These calculated values have been blurred a little, so none is exact.

The approximate r²SCAN+rVV10 with HSE06 band edges prediction for the band offset VBM(bottom layer) − VBM(top layer) of a bilayer with MoSeTe on top of MoTeS (remark: unreliable, as it has next to no gap; this method failed a lab check: barrier for holes) is about -0.96 eV.
Note that the approximate PBE0 binding energy (> 0 is attractive) for Sr$_{La}$[−] + V$_{O}$[+] -> (Sr$_{La}$–V$_{O}$)[0] for a Sr$_{La}$-V$_{O}$ pair in rhombohedral AlLaO$_3$ is 0.59 eV.
According to approximate HSE06, the metastable charge-state transition level (−/2−) under the CBM for a F$_{O}$-La$_{Zr}$ pair in ZrHfO$_4$ (Pc, ordered alloy) (remark: F_O–La_Zr(-2) has rearranged away from the named sites; the host may rearrange around F_O–La_Zr(-2)) equals 0.4 eV.
Method: approximate HSE06; property: segregation energy from bulk In$_{0.25}$Ga$_{0.75}$As; structure: H_i at the In$_{0.25}$Ga$_{0.75}$As/GaAs(001) heterointerface (1.56×10¹⁴ cm⁻²); value: 0.06 eV.
